orthorhombic La2LuGa4AlO12 (space group Ibca) | ML-HSE | predicted band gap: 4.96 eV
tetragonal Sc10Nb6Si6Ni18Ge11 (space group P4mm) | ML-HSE | predicted band gap: 0.00 eV
monoclinic MgSbSe2Br (space group Cc) | ML-HSE | predicted band gap: 2.04 eV
orthorhombic K3AgH4 (space group Pmn21) | ML-HSE06+D3 | predicted band gap: 3.84 eV